Calculated results with some random noise added

Task: estimate the approximate HSE06 result for the Ti_In–Oᵢ complex in c-diindium trioxide.
Answer: binding energy Eb (isolated defects minus complex) for Fermi level at the host's own trapped hole's level -0.45 eV

Q: What does approximate HSE06 give for Zn on Si's site next to interstitial Cr in diamond cubic Si (Fd-3m)?
A: The binding energy Eb (isolated defects minus complex) for EF at the CBM is 0.94 eV.

Task: estimate the approximate HSE06 result for the Al_Ga–In_Ga complex in gallium mononitride.
Answer: binding energy Eb (isolated defects minus complex) for EF at midgap 0.18 eV

Task: estimate the approximate HSE06 result for the Cl_O–V_O complex in m-zirconium(IV) oxide.
Answer: binding energy Eb (isolated defects minus complex) for neutral defects 0.32 eV